Estimated by a model fitted to DFT

ML-predicted hybrid DFT (HSE06) run on diamond-cubic Ge, zinc on a lattice site paired with zinc on a lattice site finished: binding energy (positive if they attract) (Zn_Ge(-2) + Zn_Ge(-2) + h⁺ → Zn_Ge–Zn_Ge(-3)) = -0.75 eV
surrogate hybrid DFT (HSE06) run on bixbyite Sc₂O₃, interstitial carbon paired with iodine substituting for oxygen finished: binding energy (positive if they attract) (between neutral defects) = 1.95 eV